{"compound": "cubic CdS (110) on a NbP (001) substrate", "method": "ML-r²SCAN+rVV10", "remark": "this method failed a lab check", "work of interfacial separation [J m⁻²]": 2.56}
{"compound": "Ta3AgBaO9", "space_group": "P212121, No. 19", "system": "one silver and one barium atom with their lattice sites swapped, charge: 0", "method": "ML-r2SCAN", "defect formation energy E_form of a closely spaced antisite pair [eV]": 1.32}